These calculated values have been blurred a little, so none is exact

{"formula": "monoclinic HfO2", "sg": "P21/c", "case": "(F(O) + Y(Hf)) complex", "xc": "approximate HSE06 hybrid DFT", "complex binding energy for (F(O)-Y(Hf))× formed from F(O)• + Y(Hf)′ (isolated defects minus complex) [eV]": 1.05}